# Values estimated by a neural network for materials that may not exist (not first-principles results)

Crystal, Space group, Method, Result
tetragonal Ga2SeO6, P42/mnm, ML-r²SCAN, predicted gap slope with log volume -9.6 eV
trigonal GaSrIO6, P312, ML-r²SCAN, predicted least direct gap with spin-orbit coupling 3.5 eV
Sr2CuSiF10, R3, ML-r²SCAN, Young's modulus 59 GPa
NaBeInBr4, P21/m, ML-r2SCAN+rVV10 shifted to the HSE06 gap, direct absorption at 589 nm 0 per μm
ZnxCd1−xSe (x = 0.375)/Zn0.5625Cd0.3125Mg0.125S0.3125Se0.4375Te0.25 heterojunction on a (001) AlP substrate, -, ML-HSE06 + spin-orbit coupling, predicted second layer's gap 1.7 eV
Sr2Ca2BiAsO, I4mm, ML-r2SCAN+rVV10, widest phonon gap 10 cm-1
tetragonal Ti5MoPd4 intermetallic, P4/mmm, ML-r²SCAN, rms Fermi velocity 3.0 ×10⁵ m/s
monoclinic CrSbSe, P21/c, ML-r²SCAN, mean field temperature 374 K